Formula; Symmetry; Theory; Spin-splitting energy ΔE (VB) [meV]
Sr6N3IBr2; P-3m1; ML-r²SCAN + SOC; 0.0
Li2Ra2Pb7(P4O13)2(P2O7)2; P-1; ML-r²SCAN + SOC; 0.0
Ge2 Hg1 Se5; C2/c, #15; ML-r²SCAN + SOC; 0.0
H6 K2 Li1 Sc1; P21/c, #14; ML-r²SCAN + SOC; 0.0
Br7 Cl9 Cs4 Pt2 Se1; P21/m, #11; ML-r²SCAN + SOC; 0.0
CaMoO4; F-43m; ML-r²SCAN + SOC; 0.0
F8 Fe2 Ra1; C2/m, #12; ML-r²SCAN + SOC; 0.0
KNaFe2Br6; R-3; ML-r²SCAN + SOC; 0.0
Ge5(GaF4)F9; P21/c; ML-r²SCAN + SOC; 0.0
As4 F2 O1 Sr8; I4/mmm, #139; ML-r²SCAN + SOC; 0.0
Ba3Sr5Si8O24; P1; ML-r²SCAN + SOC; 0.2
Ba1 F10 Zr2; C2/c, #15; ML-r²SCAN + SOC; 0.0
H19C16Br3N12O9; P21/c, #14; ML-r²SCAN + SOC; 0.0
Sb2 Sr4 Te1; I-42d, #122; ML-r²SCAN + SOC; 0.0
ordered Rb1.5Li1.5As; R-3m, #166; ML-r²SCAN + SOC; 0.0
Cl4 Cr2 Cs2 O1 S2 Te1; P-1, #2; ML-r²SCAN + SOC; 0.0
C15H16O4Se; P-1, #2; ML-r²SCAN + SOC; 0.0
Co1 O4 V1; C2/m, #12; ML-r²SCAN + SOC; 0.0
ordered SrTe0.25S0.75; Cmmm, #65; ML-r²SCAN + SOC; 0.0
ordered InGa0.5Al0.5S3; C2/c, #15; ML-r²SCAN + SOC; 0.0
K5Hf2F13; C2/m; ML-r²SCAN + SOC; 0.0
Ag1 Bi1 O1 S1; Pca21, #29; ML-r²SCAN + SOC; 11.8
C6 Cs2 K4 Pd3; P31m, #157; ML-r²SCAN + SOC; 0.0
Ra1 Se3 Sr1 Zn1; Cmcm, #63; ML-r²SCAN + SOC; 0.0